Estimates, from a fitted model

For each compound: ML-estimated band gap [eV]; ML-estimated melting point [K]; ML-estimated volume per atom [Å³]; ML-estimated compression modulus [GPa]; ML-estimated Young's modulus [GPa]
MnO1.4Te0.6 2.22 1400 15.3 74 86
ZrBiTe4Ag 0.23 1100 30 37.5 41.4
EuV2LaO8 3.01 1800 14.1 115 115
EuMn6.86Si0.14O12 1.12 1700 10.3 185 176
YPrO3 5.32 2400 14.8 149 179
Cr2Nb4S13 0.65 1400 18.8 51 77
Sr11Sb7As3 0.55 1500 34 38.9 54
GaSbTe0.06 0.71 940 29 56 77
Zn0.5Be0.5Se [F-43m] 3.72 1600 19.7 76 98
V3.6GaNb0.4S8 0.28 1600 17.5 104 110
La6TmTe6N3 1.30 1800 29 49.8 67
AuSr2N2 0.94 1300 20 63 83
VPb2N3 1.27 1200 16.1 71 83
Rb2La2S9Sb2 2.30 1100 28 24.6 34.7
SnAl2O5 5.45 2100 10.7 180 248
Fe7GaSe12 0.38 1200 19.1 63 82